Rough figures, taken from calculations and perturbed at random.

Based on approximate DFT (r2SCAN), the free energy of grain boundary segregation for the Au impurity in Ni at T = 400 K is estimated at about -0.95 eV.
Estimated charge-state transition level (+1/+2) referenced to the VBM for the complex formed by Al replacing La and a native O interstitial in hexagonal lanthanum oxide (remark: the host may rearrange around Al_La–O_i(+2)) (approximate DFT (r2SCAN)): 0.13 eV.
Approximate hybrid DFT (HSE06) predicts the relative energy when substituting for Ge in the bulk-like region of Ge (main interface site = 0) for the Ge/Si(001) heterostructure with an interfacial Ge or Si atom replaced by Se (1.69×10¹⁴/cm²) to be about 0.1 eV.
The pairing energy (isolated defects minus complex) for neutral pair from neutral constituents for N on O's site next to Sr on Hf's site in HfZrO4 (Pc, an ordered alloy), according to approximate hybrid DFT (HSE06), is about 1.88 eV.
With approximate r2SCAN+rVV10, the work of separation for Cu2HgGeS4(110) on YScO3(100) is 1.0 J/m².
The approximate r2SCAN (VASP, relaxed) E_seg relative to the bulk for the tin impurity occupying silicon site 1 in plane 3, surrounded by 4 Si, at an amorphous Ti0.50Si0.50 contact on silicon (sample 11) is 0.0 eV.
We consider Ge on In's site next to interstitial H in bixbyite In2O3 (Ia-3), for which the approximate hybrid DFT (HSE06) pairing energy (isolated defects minus complex) for neutral pair from neutral constituents is 0.25 eV.
Applied to migration of the Ru interstitial in zinc-blende cadmium telluride (net charge 0, unpaired electrons: 2) (remark: The search reached its limit of time before it had tried every likely hop, so a lower path is likelier than usual), approximate DFT (r2SCAN) gives the energy barrier for three-dimensional migration as 0.7 eV.
For Be on B's site next to O on N's site in BN (F-43m), the pairing energy (isolated defects minus complex) for neutral pair from neutral constituents at the approximate hybrid DFT (HSE06) level of theory is about 6.95 eV.
If you need the work of separation with slabs frozen at the interface geometry for a-Al2O3 with a crystalline TaWN2 overlayer, interfacial oxygen 7 nm⁻² (remark: a learned potential made the glass), approximate DFT (r2SCAN) gives about 3.62 J/m².
According to approximate r2SCAN+rVV10, the work of separation for cubic GaN(100) on BaTe(100) equals about 0.9 J/m².
We report the approximate DFT (r2SCAN) relative energy ΔE (Ge site, Ge atomic layer 6, main interface site = 0) for Tl substituting for Ge or Si at the interface between Si0.5Ge0.5 and the Ge(001) substrate (1.55×10¹⁴/cm²) (remark: the alloy is an ordered stand-in) as about -0.08 eV.
Estimated metastable charge-state transition level (-2/-1) under the CBM for the complex formed by Mg replacing Zr and Y replacing Zr in monoclinic zirconia (approximate hybrid DFT (HSE06)): about 3.54 eV.
Going by approximate HSE06 with spin–orbit coupling, the conduction band lineup (In0.1875Ga0.8125As0.375Sb0.625 measured from InP0.4375Sb0.5625) for InP0.4375Sb0.5625/In0.1875Ga0.8125As0.375Sb0.625 on GaSb(001) should be -0.14 eV.
Applied to Va_{Pt}-mediated Mo_{Pt} diffusion in fcc platinum, approximate DFT (r2SCAN) gives the dopant–vacancy binding energy (positive for a bound pair) as about 0.02 eV.
In approximate hybrid DFT (HSE06), the energy barrier for migration within the (0 0 1) plane associated with migration of the Ag interstitial in bulk 2H-molybdenum disulfide (singly positive) is 0.04 eV.
